Surrogate-model predictions

When TbZn(100)/Ba3SnO(110) is calculated with estimated r2SCAN+rVV10, the work of separation is 1.2 J/m².
When Ta4N5(001)/TaC(100) is calculated with estimated r2SCAN+rVV10, the work of separation is 2.34 J/m².
When P4/mbm Hf3Ge2(100) on Pm-3m K3AuO(100) is calculated with estimated r2SCAN+rVV10 (remark: this method failed a lab check: work of separation), the work of separation is 1.11 J/m².
When P-6m2 TaN(10-10) on Cmc21 BaZnF4(010) is calculated with estimated r2SCAN+rVV10 (remark: this method failed a lab check: work of separation), the work of separation is 0.55 J/m².
When Fm-3m Ag(110) on P-4m2 AlGaAs2(112) [zincblende (110)] is calculated with estimated r2SCAN+rVV10 (remark: this method failed a lab check: work of separation), the work of separation is 1.14 J/m².
When Pmmn RuB2(001) on I4/mmm Ba2ZrO4(001) is calculated with estimated r2SCAN+rVV10 (remark: this method failed a lab check: work of separation), the work of separation is 1.31 J/m².
When TiO2(101) [I41/amd]/HfSe3(10-1) is calculated with estimated r2SCAN+rVV10, the work of separation is 0.69 J/m².
We ran estimated r2SCAN+rVV10 on Cr3C2(001)/SrPd5(10-10) and found that its work of separation is 4.07 J/m².
We ran estimated r2SCAN+rVV10 on WSi2(101)/β-Co(100) and found that its work of separation is 4.06 J/m².
We ran estimated r2SCAN+rVV10 on Zn(0001)/WB(112) and found that its work of separation is 2.34 J/m².
When Ag(110)/NbAs2(001) is calculated with estimated r2SCAN+rVV10, the work of separation is 1.95 J/m².
We ran estimated r2SCAN+rVV10 on the Ti(0001)/Ta2C(01−11) interface (remark: this method has passed no lab check, and failed one on pairs that react) and found that its work of separation is 4.41 J/m².
When CaF2(111)/Sr2NI(0001) is calculated with estimated r2SCAN+rVV10, the work of separation is 0.19 J/m².
We ran estimated r2SCAN+rVV10 on ThNi2(0001)/SrMg2N2(10-11) (remark: this method failed a lab check: work of separation) and found that its work of separation is 1.9 J/m².
When PtGe2(110)/TiGa3(001) is calculated with estimated r2SCAN+rVV10, the work of separation is 2.28 J/m².
We ran estimated r2SCAN+rVV10 on La3TaO7(110)/KAgO(110) and found that its work of separation is 0.88 J/m².
We ran estimated r2SCAN+rVV10 on P63/mmc Zr(0001) on Pnma Sr2Sn(100) (remark: this method failed a lab check: work of separation) and found that its work of separation is 1.43 J/m².
When the CuAu(101)/Ti-terminated Ti2AlN(0001) interface is calculated with estimated r2SCAN+rVV10 (remark: this method has passed no lab check, and failed one on pairs that react), the work of separation is 4.33 J/m².
When P-6m2 WC(10-10) on Pnma LaAsTe(100) is calculated with estimated r2SCAN+rVV10 (remark: this method failed a lab check: work of separation), the work of separation is 1.17 J/m².
We ran estimated r2SCAN+rVV10 on TaS2(0001)/SnTe(111) (remark: this method failed a lab check: work of separation) and found that its work of separation is 0.58 J/m².
We ran estimated r2SCAN+rVV10 on V8N(110)/Ge(100) (remark: this method failed a lab check: work of separation) and found that its work of separation is 3.35 J/m².
When NiAl(110)/trigonal SiO2(10-10) is calculated with estimated r2SCAN+rVV10 (remark: this method failed a lab check: work of separation), the work of separation is 2.3 J/m².
When P4/mmm TiAlN2(001) [rock salt (100)] on P42/mnm TaO2(100) is calculated with estimated r2SCAN+rVV10, the work of separation is 2.19 J/m².
We ran estimated r2SCAN+rVV10 on P63/mmc Mg(0001) on P63/mmc PdTe(10-10) and found that its work of separation is 1.32 J/m².